Estimates from a network trained on simulations for known or invented materials (not first-principles results).

Task: estimate the ML-DFT-r2SCAN result for MgAl4As4Se (P212121, No. 19).
Answer: modulus of rigidity (G) 35.5 GPa

Task: estimate the ML-DFT-r2SCAN result for amorphous Si43Ta28Y18Al11 oxide (remark: a learned potential made the glass).
Answer: per-atom formation energy -3.10 eV per atom

Q: What does ML-DFT-r2SCAN give for Y5Sn3 on Ge(001)?
A: The energy per unit interface area is -0.48 J/m2.

Q: What does ML-RPBE give for a (111)-oriented surface of silica (Pbcn, No. 60)?
A: The RPBE adsorption energy of O is 2.87 eV.

Task: estimate the ML-DFT-r2SCAN result for a single Ir ↔ W site swap in Ir6Rh4W5 (Immm, No. 71) (charge: 0).
Answer: swap energy ΔE_swap for two nearby atoms 0.50 eV

Task: estimate the ML-r²SCAN+rVV10 result for Tl(0001) on Sn-ended SrSnO3(010) (orthorhombic perovskite structure) (remark: this method failed a lab check).
Answer: ideal work of separation 0.98 J/m2

Q: What does ML-r²SCAN with HSE06's shift give for a-La-Se-As (32 at.% Se and 20 at.% As, balance La) (remark: a learned potential made the glass; this method failed a lab check)?
A: The estimated E_Tauc is 2.23 eV.

Task: estimate the ML-DFT-r2SCAN result for KAl2PSe2 (Pnnm, No. 58).
Answer: electron band mass 0.42 m0

Task: estimate the ML-DFT-r2SCAN result for HfZr2C (Cmc21, No. 36).
Answer: electrical resistivity at 300 K 55 μΩ cm

Q: What does ML-r²SCAN with HSE06 band edges give for N on O's site in YB3O6 (Cccm) (remark: further charges may be stable)?
A: The ε(0/−1) − Ev is 2.78 eV.

Task: estimate the ML-DFT-r2SCAN result for NbRe (Pm-3m, No. 221).
Answer: electrical resistivity at 300 K 5.2 μΩ cm

Task: estimate the ML-r²SCAN+U result for TlCe(CO3)2 (C2/c, No. 15).
Answer: electron band mass 35 m0